A fitted model's guesses for real and hypothetical materials (not first-principles results)

According to ML-DFT (r2SCAN), a-Al-Sc-O-N (cation ratio Al:Sc = 79:21, N/(N+O) = 0.38) (remark: a learned potential made the glass) has a ΔE_form of -2.45 eV atom⁻¹. According to ML-hybrid DFT (HSE06), Zn3Cr2Ge3O12 (Ia-3d) has an estimated bandgap energy of 4.15 eV. At the ML-r²SCAN and r²SCAN+rVV10 level, Li2CuVSe2S2 (Pmm2) shows an ε(0) of 6.28. According to ML-r²SCAN+U, Sr2Ge3O8 (C2/m) has an enthalpy of formation of -2.36 eV atom⁻¹. According to ML-DFT (r2SCAN), LaCa2Ag4 (Immm) has a plasma energy of 3.84 eV. At the ML-DFT (r2SCAN) level, a neutral hydrogen monovacancy in Ti3H2 (Immm) (H-rich) shows an energy of formation of 1.78 eV. According to ML-DFT (r2SCAN), Zr2Ti2Mo (R-3m) has a rigidity modulus of 41.1 GPa. According to ML-r²SCAN+rVV10, the TiTeSe bilayer (remark: this method failed a lab check) has an ideal work of separation of 0.331 J m-2. According to ML-r²SCAN+rVV10, the Hf(0001)–single-layer SnS2 interface has a work per unit area to rigidly separate the interface of 8.51 J m-2. At the ML-r²SCAN+rVV10 level, the Td-WTe2–single-layer GaSe interface shows a work per unit area to rigidly separate the interface of 0.23 J m-2. According to ML-r²SCAN+rVV10 with HSE06 band edges, I4/mmm Gd2BiO2(001) on Pnma GdGaO3(100) (remark: this method failed a lab check; 4f levels left out) has a Schottky barrier Φ_n of 1.61 eV. According to ML-hybrid DFT (HSE06), a-Al-La-Mg-O-N (cation ratio Al:La:Mg = 72:22:6, N/(N+O) = 0.06) (remark: a learned potential made the glass) has an estimated band gap E_g including band-tail states of 4.60 eV.